Read every value below as a machine-learned estimate of what the stated method would give, not as a calculation or measurement. Some random noise has been added.

Density functional theory with ML-predicted hybrid DFT (HSE06) puts the complex binding energy (neutral pair from neutral constituents, positive = bound) for Ru on In's site next to interstitial Zn in bixbyite In2O3 (Ia-3) at about 0.1 eV.
The ML-predicted hybrid DFT (HSE06) prediction for the Eb (isolated defects minus complex) for neutral pair from neutral constituents of the O self-interstitial next to Te on the O site (O_i–Te_O) in hexagonal lanthanum(III) oxide (P-3m1) is -0.23 eV.
The value we adopt for the ML-predicted DFT (r2SCAN) energy of segregation (dopant at the optimal interface site minus dopant in the semiconductor) of the iridium (fcc)/germanium(001) heterointerface hosting one Ga atom in place of a host Ge atom (remark: an idealized interface) is about -0.66 eV.
Modelling niobium(110) in contact with orthorhombic perovskite-type lanthanum scandate (010) across an interface containing 0.89 ML of C (remark: this method failed a lab check: a work of adhesion's change between two substrates) with ML-predicted r2SCAN+rVV10, one finds that the relaxed separation work is 2.5 J/m^2.
The ML-predicted hybrid DFT (HSE06) prediction for the binding energy for neutral defects (positive if bound) of a boron–vacancy defect pair (B_{Ti}–V_{Ti}) in rutile (TiO₂) is -0.85 eV.
The ML-predicted hybrid DFT (HSE06) result for the binding energy E$_{b}$ (positive means attraction) for neutral pair from neutral constituents of a complex of substitutional N and an interstitial Cu atom in α-Ge is about 1.81 eV.
